Compound	Symmetry	Theory	Work function [eV]
(001)-oriented CN4Zr5 surface	Immm, orthorhombic	ML-r²SCAN	2.20
(101)-oriented Ga3Mo4Zr surface	I4/mcm, tetragonal	ML-r²SCAN	4.18
(10-1)-oriented Ir3RhSi2 surface	P21/m, monoclinic	ML-r²SCAN	4.98
(100)-oriented InN4Ti8 surface	I4/m, tetragonal	ML-r²SCAN	3.57